Compound; Space group; Theory; m_e* [m₀]
monoclinic K2PdIrF8; P2/m, monoclinic; ML-r2SCAN meta-GGA; 24